Estimates for ideal, clean interfaces

P-3m1 Ta2C(0001) on Fm-3m LaTe(100)
functional: estimated r2SCAN+rVV10
work per unit area to separate the interface into two free surfaces: 2 J m-2

P3121 IrGe4(10-11) on Fm-3m NaF(100)
functional: estimated r2SCAN+rVV10
remark: this method failed a lab check: work of separation
work per unit area to separate the interface into two free surfaces: 0.34 J m-2